Output of a DFT surrogate for possibly hypothetical materials

Task: estimate the ML-r²SCAN+rVV10 result for Cs4Na2Zn3S6 [Ibam, orthorhombic] (T = 300 K).
Answer: isotopically pure lattice thermal conductivity 1.04 W/(m K)

Task: estimate the ML-DFT-r2SCAN result for MoSiBP glass (atomic ratio Mo:Si:B:P = 32:8:39:21) (remark: a learned potential made the glass).
Answer: density 6.18 g/cm³